Compound	Symmetry	Case	Theory	Remark	Result
CdC4O4·2H2O	C2/c, No. 15	neutral V(C), C-rich	ML-r²SCAN	-	defect formation energy 1.1 eV
Ga15PdCu8O32	C2/m, No. 12	-	ML-r2SCAN+U	-	shear modulus 71 GPa
CsTaOBr4	C2	-	ML-r2SCAN+rVV10	-	predicted band gap 2.5 eV
NiGd4Ce2O12	P-1, No. 2	temperature: 300	ML-r²SCAN	-	mean lattice thermal conductivity with one isotope of each element at 300 K by the Boltzmann equation in r2SCAN 4 W/(m K)
InGaP2S6	Fdd2, No. 43	at 300 K	ML-r²SCAN	-	isotopically pure lattice thermal conductivity 0.8 W/(m K)
FeSn2(IrO3)2	P213	-	ML-r2SCAN+U+rVV10	without LO-TO splitting	top optical phonon 689 cm-1
lanthanum scandate	Pnma, No. 62	vacancy-mediated oxygen self-diffusion, ion charge: -2, path: the easiest	ML-r2SCAN on a learned potential's paths	-	migration barrier 0.5 eV
SnS2 monolayer contacted by Pt(111)	-	-	ML-r2SCAN+rVV10 with HSE06 band edges	this method failed a lab check	electron barrier 0.3 eV
amorphous Si0.4Y0.32Al0.28O1.215N0.323	-	-	ML-r2SCAN+rVV10	a learned potential made the glass	formation energy -2.9 eV/atom
In4CaBaAs2P2	P-3m1, No. 164	-	ML-r2SCAN+rVV10	-	energy of formation -0.8 eV/atom
Zn5Co6Mg	P6_3/mmc, No. 194	-	ML-r2SCAN, quasi-harmonic to first order	-	mean linear thermal expansion at 300 K by r2SCAN 14 10⁻⁶/K
Pm-3m ScPt3(100) on Fd-3m MgAl2O4(110)	-	-	ML-r2SCAN+rVV10 with HSE06 band edges	this method failed a lab check	electron barrier 3.5 eV